| crystal | symmetry | theory | lowest unscreened intraband plasma energy over electric-field directions [eV] |
|---|---|---|---|
| Ca₂Sc₂P₂S | I4/mmm, no. 139 | ML-r2SCAN+rVV10 | 1.68 |
| ordered RuGe₀.₅Si₀.₅ | P2₁/m, no. 11 | ML-r2SCAN | 2.60 |
| AgAuS₂ | C2/m, no. 12 | ML-r2SCAN | 0.80 |
| Ti₂Cu₂In | P4/mbm, no. 127 | ML-r2SCAN | 1.70 |
| Pd₈CuAu₂ | C2/m, no. 12 | ML-r2SCAN | 4.39 |
| Sc₅Sn₆Mo₅O₂ | C2/m, no. 12 | ML-r2SCAN | 1.33 |
| Hf₂CSn | P6₃/mmc, no. 194 | ML-r2SCAN | 3.71 |
| La₃Ir₂(CBi)₂Bi | I4/mmm, no. 139 | ML-r2SCAN | 1.95 |
| Ca₅Mg₅ScAg₃ | C2, no. 5 | ML-r2SCAN | 2.91 |
| CaLa₃Se₄ | Cmmm, no. 65 | ML-r2SCAN | 3.85 |
| Au6YB2 | C2/m | ML-r2SCAN | 4.37 |
| ordered PtGe₀.₂Si₀.₈ | P4/mmm, no. 123 | ML-r2SCAN | 3.85 |
| Sn₄Zn₃ | P6/mmm, no. 191 | ML-r2SCAN | 7.78 |
| Sr₂Pd₂Fe | C2/c, no. 15 | ML-r2SCAN | 1.84 |
| Ba₂Pd₆SnSi | R3̄m, no. 166 | ML-r2SCAN | 2.10 |
| Nb₂In₂Al | C2/m, no. 12 | ML-r2SCAN | 2.54 |